Estimates, from a fitted model

Columns: ML-estimated C_11 [GPa]; ML-estimated Debye temperature [K]; ML-estimated melting point [kelvin]
ZrRh₂: 290 330 2001
Hf₀.₂₁Zr₀.₇₉ (P6₃/mmc): 150 250 1891
Fe₂.₉₂₅Pb₀.₀₀₄₁Ca₀.₀₇₇Zn₀.₀₆₉Ga₁.₉Si₃O₁₂: 290 630 1629
KCsCl2: 38 180 924
Sc3Ti2Sn2Ru4: 230 340 1688
Sr₀.₉Ba₀.₁O: 160 400 2444
Ge₀.₅₁Mo₀.₄₉: 340 480 1823
Ta₀.₈W₀.₂ (Im-3m): 300 270 3121
Mg₃Ga₂HgS₇: 80 280 1285
Sc₀.₉₁Ga₀.₀₉: 100 340 1538
Ti₀.₁₂Cr₂.₈₈: 350 610 1978
VCl: 63 260 1190
LuCo₂B₂C (I4/mmm): 320 430 1926
BaCsHgCl5: 38 140 771
Ti₀.₂₅Ta₀.₇₅C₀.₉₁: 682 640 3794
Zn₃O: 140 290 859
Rb₃Te: 14 100 836
K₂Na₂GeSe₂S₂: 36 200 925
BaNb4O11: 220 390 1742
Gd2MnAl4P2: 170 380 1617
Mn₂O: 180 440 1634
K3Cr2F9: 90 400 1273
Bi₀.₇Sb₀.₃: 73 140 628
MgPdO2: 260 510 1890
Zn₀.₇₄Fe₀.₁₈Mg₀.₀₈Al₁.₉₉Ga₀.₀₁O₄: 290 750 2015
K₅BaV₅Cl₆O₁₃: 49 250 805
KCdI₃ (Pm-3m): 29 130 654
KRbI₂: 25 110 861
Cu₂SiO₄ (Fd-3m): 320 550 1546
LuAg: 110 210 1538
V₃As₅.₃₉Te₁.₆₁: 150 310 1368
Ge0.1Ni2.94Al0.88Ta0.08: 240 450 1514